Estimates for ideal, clean interfaces

At the ML-predicted r2SCAN+rVV10 level, the YNi<sub>2</sub>(111) (Fd-3m)/HfSiS(001) (P4/nmm) interface shows a work of interfacial separation of 1.9 J m-2.

At the ML-predicted r2SCAN+rVV10 level, the Ir<sub>3</sub>Si(001) (I4/mcm)/Nb<sub>5</sub>N<sub>6</sub>(10-10) (P6<sub>3</sub>/mcm) interface shows a work of interfacial separation of 4.7 J m-2.

At the ML-predicted r2SCAN+rVV10 level, the Co<sub>2</sub>FeAl(110) (Fm-3m)/TbAs(100) (Fm-3m) interface shows a work of interfacial separation of 2.1 J m-2.

According to ML-predicted r2SCAN+rVV10, Mo(110) on ReB2(11−20) (rhenium diboride structure) (remark: this method has passed no lab check, and failed one on pairs that react) has a work of separation (WoS) of 5.6 J m-2.

According to ML-predicted r2SCAN+rVV10, P6/mmm LaZn5(10-10) on Pnma LaAsTe(001) (remark: this method failed a lab check: work of separation) has a work of interfacial separation of 1.5 J m-2.

According to ML-predicted r2SCAN+rVV10, the Pt(111) (Fm-3m)/CaI<sub>2</sub>(0001) (P-3m1) interface (remark: this method failed a lab check: work of separation) has a work of interfacial separation of 0.5 J m-2.

According to ML-predicted r2SCAN+rVV10, the Ca(111) (Fm-3m)/YbIn(100) (Pm-3m) interface has a work of interfacial separation of 1.9 J m-2.

At the ML-predicted r2SCAN+rVV10 level, Be(0001) in contact with Ta-terminated TaN(0001) (ε-TaN type) (remark: this method has passed no lab check, and failed one on pairs that react) shows a work of separation (WoS) of 4.8 J m-2.